Surrogate-model predictions

orthorhombic Ir2Si(001)/rhombohedral LaCuO3(10-14) interface / ML-r2SCAN+rVV10 / work of separation: 3 J/m²
tetragonal Ti5Se4(110)/tetragonal Ti5Si4(001) interface / ML-r2SCAN+rVV10 / work of separation: 2.3 J/m²
I4/mmm Bi2O2Se(101) on P21/m PbTi3O7(101) / ML-r2SCAN+rVV10 / work of separation: 0.7 J/m²
orthorhombic NiSi(111)/hcp Er(10-11) interface / ML-r2SCAN+rVV10 / work of separation: 3.8 J/m²